Neural-network predictions for real and hypothetical materials (not first-principles results)

CsNiO2 [P-1] was studied in ML-r2SCAN, where its predicted Eg^dir equals 1.14 eV.